Properties predicted by machine learning for known or invented materials (not first-principles results).

ML-r²SCAN run on intermetallic Cu3Ru2Zn3 (space group P3m1) finished: compression modulus = 171 GPa
ML-r²SCAN+rVV10 run on Fm-3m LiF(100) on top of Fd-3m Ca2Nb2O7(110) (remark: this method failed a lab check) finished: work of separation (WoS) = 0.43 J m-2
ML-r²SCAN+rVV10 run on niobium tungsten molybdenum oxide (Nb2WMo2O14) (space group C2/m) finished: compression modulus = 86 GPa
ML-r²SCAN+rVV10 with HSE06 band edges run on I-42d CuBSe2(110) with a P-3m1 SrMg2As2(0001) overlayer finished: E_v(SrMg2As2) - E_v(CuBSe2) = 0.82 eV